Rough figures, taken from calculations and perturbed at random.

Note on the (C$_{O}$–Zn$_{Ga}$) defect complex in monoclinic Ga$_{2}$O$_{3}$ (remark: the host may rearrange around C_O–Zn_Ga(+5); C_O–Zn_Ga(+5) may not be converged; C_O(+5) may not be converged): pair binding energy (Fermi level at the host's own trapped hole's level, energy cost of separating the pair) with approximate DFT-HSE06 is about 4.00 eV.
What does approximate PBE0 give for the pair binding energy ((V$_{Al}$–H$_{i}$)$^{2-}$ from V$_{Al}^{3-}$ + H$_{i}^{1+}$, energy cost of separating the pair) of a vacancy of Al next to interstitial H in alpha-Al2O3 (R-3c) (remark: v_Al can rearrange into a lower defect)? 2.6 eV.
Based on approximate DFT-r2SCAN, the pair binding energy ((S$_{O}$–S$_{O}$)$^{4+}$ from S$_{O}^{2+}$ + S$_{O}^{2+}$, energy cost of separating the pair) for S on O's site next to S on O's site in monoclinic HfO2 (P21/c) (remark: a level of S_O–S_O may be missing) is estimated at 0.48 eV.
The approximate DFT-HSE06 value of the pair binding energy ((B$_{N}$–Be$_{B}$)$^{0}$ from B$_{N}^{0}$ + Be$_{B}^{0}$, energy cost of separating the pair) for B on N's site next to Be on B's site in h-BN (P63/mmc) is about 1.69 eV.
In the case of the (Au$_{Si}$–Na$_{i}$) defect complex in Si-I, the pair binding energy (Fermi level at the conduction band minimum, energy cost of separating the pair) from approximate DFT-HSE06 is about 0.8 eV.
Approximate DFT-HSE06 predicts the pair binding energy (Fermi level at the valence band maximum, energy cost of separating the pair) for the (Sc$_{Al}$–V$_{Al}$) defect complex in w-AlN (remark: Sc_Al–v_Al can rearrange into a lower defect; v_Al can rearrange into a lower defect) to be 0.2 eV.
For the (B$_{Si}$–Li$_{i}$) defect complex in c-Si, the approximate DFT-HSE06 pair binding energy (Fermi level in the middle of the gap, energy cost of separating the pair) is about 0.50 eV.
This section concerns the (S$_{O}$–Ti$_{Hf}$) defect complex in monoclinic HfO$_{2}$ (P2$_{1}$/c, #14), whose pair binding energy ((S$_{O}$–Ti$_{Hf}$)$^{1-}$ from S$_{O}^{0}$ + Ti$_{Hf}^{1-}$, energy cost of separating the pair) in approximate DFT-r2SCAN is 0.26 eV.
Modelling the (Ga$_{Sn}$–Zn$_{Sn}$) defect complex in rutile O$_{2}$Sn (remark: the host may rearrange around Ga_Sn–Zn_Sn(-1)) with approximate DFT-r2SCAN, one finds that the pair binding energy ((Ga$_{Sn}$–Zn$_{Sn}$)$^{1-}$ from Ga$_{Sn}^{1-}$ + Zn$_{Sn}^{0}$, energy cost of separating the pair) is about 0.30 eV.
The value we adopt for the approximate DFT-HSE06 pair binding energy ((Al$_{Ge}$–N$_{O}$)$^{1-}$ from Al$_{Ge}^{1-}$ + N$_{O}^{0}$, energy cost of separating the pair) of Al on Ge's site next to N on O's site in rutile GeO2 (P42/mnm) is -0.02 eV.
For Si on N's site next to Ti on Si's site in β-Si3N4 (P63/m), the pair binding energy ((Si$_{N}$–Ti$_{Si}$)$^{2-}$ from Si$_{N}^{1-}$ + Ti$_{Si}^{1-}$, energy cost of separating the pair) at the approximate PBE0 level of theory is 0.12 eV.
Question: For the (Ta$_{Hf}$–Y$_{Hf}$) defect complex in HfO$_{2}$ (Pca2$_{1}$, #29), what is the pair binding energy ((Ta$_{Hf}$–Y$_{Hf}$)$^{0}$ from Ta$_{Hf}^{1+}$ + Y$_{Hf}^{1-}$, energy cost of separating the pair) in approximate DFT-HSE06? Answer: 0.4 eV.
Checked the approximate DFT-HSE06 pair binding energy (Fermi level at the conduction band minimum, energy cost of separating the pair) for a vacancy of La next to interstitial H in rhombohedral LaAlO3 (R-3c) and got about -0.3 eV.
